# Neural-network predictions for materials that may not exist (not calculations)

Calculations on amorphous Ca51Si49 oxide with ML-r2SCAN+rVV10 (remark: a learned potential made the glass) yield a gravimetric density of 2.81 g/cm^3.

With ML-r2SCAN+rVV10, we obtain for amorphous P$_{12.8}$Y$_{12.5}$Al$_{6.8}$Ba$_{3.6}$O$_{64.4}$ (remark: a learned potential made the glass) a gravimetric density of 3.98 g/cm^3.

With ML-r2SCAN+rVV10, we obtain for amorphous Te$_{21.1}$Al$_{10.5}$Ti$_{3.5}$O$_{64.9}$ (remark: a learned potential made the glass) a gravimetric density of 4.77 g/cm^3.

With ML-r2SCAN+rVV10, we obtain for amorphous Si$_{20.6}$P$_{6.5}$Te$_{5.2}$O$_{67.7}$ (remark: a learned potential made the glass) a gravimetric density of 2.92 g/cm^3.